ML estimates for real and hypothetical materials

ML-DFT (r2SCAN) run on a-SiO2/a-HfO2 interface with Dy–Na oxide interlayer (cation ratio 75:25) (remark: a learned potential made the glass; this method failed a lab check; the HfO2 is largely crystalline) finished: change in threshold voltage = -0.805 V
ML-DFT (r2SCAN) run on amorphous SiO2/HfO2 with an oxide layer of 75% C and 25% Y (remark: a learned potential made the glass; this method failed a lab check; the HfO2 is largely crystalline) finished: change in threshold voltage = -0.505 V
ML-DFT (r2SCAN) run on a-SiO2/a-HfO2 interface with Ta–Zr oxide interlayer (cation ratio 50:50) (remark: a learned potential made the glass; this method failed a lab check; the HfO2 is largely crystalline) finished: change in threshold voltage = -0.115 V
ML-DFT (r2SCAN) run on a-SiO2/a-HfO2 (oxide layer: 50% Ac + 50% Ce, 3.6×10¹⁴ cations/cm²) (remark: a learned potential made the glass; this method failed a lab check; the HfO2 is largely crystalline) finished: change in threshold voltage = -0.540 V
ML-DFT (r2SCAN) run on a-SiO2/a-HfO2 interface with Tb–P oxide interlayer (cation ratio 75:25) (remark: a learned potential made the glass; this method failed a lab check; the HfO2 is largely crystalline) finished: change in threshold voltage = -0.359 V
ML-DFT (r2SCAN) run on a-SiO2/a-HfO2 interface with Lu–Nd oxide interlayer (cation ratio 75:25) (remark: a learned potential made the glass; this method failed a lab check; the HfO2 is largely crystalline) finished: change in threshold voltage = -0.326 V
ML-DFT (r2SCAN) run on a-SiO2/a-HfO2 interface with Ga–Nd oxide interlayer (cation ratio 75:25) (remark: a learned potential made the glass; this method failed a lab check; the HfO2 is largely crystalline) finished: change in threshold voltage = -0.122 V
ML-DFT (r2SCAN) run on a-SiO2/a-HfO2 interface with Dy–Mo oxide interlayer (cation ratio 75:25) (remark: a learned potential made the glass; this method failed a lab check; the HfO2 is largely crystalline) finished: change in threshold voltage = -0.290 V
ML-DFT (r2SCAN) run on amorphous SiO2/HfO2 with an oxide layer of Ac, at 3.6×10¹⁴ cations/cm² (remark: a learned potential made the glass; this method failed a lab check; the HfO2 is largely crystalline) finished: change in threshold voltage = -0.599 V
ML-DFT (r2SCAN) run on a-SiO2/a-HfO2 interface with Ag–In oxide interlayer (cation ratio 50:50) (remark: a learned potential made the glass; this method failed a lab check; the HfO2 is largely crystalline) finished: change in threshold voltage = -0.675 V
ML-DFT (r2SCAN) run on amorphous SiO2/HfO2 with an oxide layer of 50% Ho and 50% Lu (remark: a learned potential made the glass; this method failed a lab check; the HfO2 is largely crystalline) finished: change in threshold voltage = -0.287 V
ML-DFT (r2SCAN) run on amorphous SiO2/HfO2 with an oxide layer of 50% Ge and 50% Ce (remark: a learned potential made the glass; this method failed a lab check; the HfO2 is largely crystalline) finished: change in threshold voltage = -0.404 V
ML-DFT (r2SCAN) run on a-SiO2/a-HfO2 interface with Zr–Ta oxide interlayer (cation ratio 75:25) (remark: a learned potential made the glass; this method failed a lab check; the HfO2 is largely crystalline) finished: change in threshold voltage = -0.100 V
ML-DFT (r2SCAN) run on amorphous SiO2/HfO2 with an oxide layer of 75% Sn and 25% Ga (remark: a learned potential made the glass; this method failed a lab check; the HfO2 is largely crystalline) finished: change in threshold voltage = 0.019 V
ML-DFT (r2SCAN) run on amorphous SiO2/HfO2 with an oxide layer of 75% Sm and 25% Ti (remark: a learned potential made the glass; this method failed a lab check; the HfO2 is largely crystalline) finished: change in threshold voltage = -0.363 V
ML-DFT (r2SCAN) run on a-SiO2/a-HfO2 interface with WO_x interlayer (W dose 10.9×10¹⁴ cm⁻²) (remark: a learned potential made the glass; this method failed a lab check; the HfO2 is largely crystalline) finished: change in threshold voltage = -0.222 V
ML-DFT (r2SCAN) run on a-SiO2/a-HfO2 interface with Sn–Ba oxide interlayer (cation ratio 75:25) (remark: a learned potential made the glass; this method failed a lab check; the HfO2 is largely crystalline) finished: change in threshold voltage = -0.442 V
ML-DFT (r2SCAN) run on amorphous SiO2/HfO2 with an oxide layer of 50% Ba and 50% Nd (remark: a learned potential made the glass; this method failed a lab check; the HfO2 is largely crystalline) finished: change in threshold voltage = -1.039 V
ML-DFT (r2SCAN) run on a-SiO2/a-HfO2 interface with Nb–Tl oxide interlayer (cation ratio 50:50) (remark: a learned potential made the glass; this method failed a lab check; the HfO2 is largely crystalline) finished: change in threshold voltage = -0.640 V
ML-DFT (r2SCAN) run on a-SiO2/a-HfO2 interface with Cs–Zr oxide interlayer (cation ratio 50:50) (remark: a learned potential made the glass; this method failed a lab check; the HfO2 is largely crystalline) finished: change in threshold voltage = -1.140 V
ML-DFT (r2SCAN) run on a-SiO2/a-HfO2 interface with TmO_x interlayer (Tm dose 3.6×10¹⁴ cm⁻²) (remark: a learned potential made the glass; this method failed a lab check; the HfO2 is largely crystalline) finished: change in threshold voltage = -0.244 V
ML-DFT (r2SCAN) run on a-SiO2/a-HfO2 interface with Sn–W oxide interlayer (cation ratio 75:25) (remark: a learned potential made the glass; this method failed a lab check; the HfO2 is largely crystalline) finished: change in threshold voltage = -0.129 V
ML-DFT (r2SCAN) run on a-SiO2/a-HfO2 interface with Te–Yb oxide interlayer (cation ratio 75:25) (remark: a learned potential made the glass; this method failed a lab check; the HfO2 is largely crystalline) finished: change in threshold voltage = -0.680 V
ML-DFT (r2SCAN) run on a-SiO2/a-HfO2 interface with Ca–Eu oxide interlayer (cation ratio 75:25) (remark: a learned potential made the glass; this method failed a lab check; the HfO2 is largely crystalline) finished: change in threshold voltage = -0.768 V